## BiO2Sn (R-3m)
ML-r2SCAN+rVV10 results
Young's modulus: 80 GPa